Properties predicted by machine learning for known or invented materials (not simulated directly):

MoGeSiP₆ in P1, (101̄)-oriented surface; ML-DFT (r2SCAN); surface energy γ: 1.01 J/m²
Zr₁₈Zn₁₅Sb₂Pd in I4̄3m, (110)-oriented surface; ML-DFT (r2SCAN); surface energy γ: 1.68 J/m²
Zr₂Mn₃Al in P6₃/mmc, (101̄3)-oriented surface; ML-r2SCAN+rVV10; surface energy γ: 2.21 J/m²
CaIr₄B₄ in P4₂/n, (101)-oriented surface; ML-DFT (r2SCAN); surface energy γ: 1.77 J/m²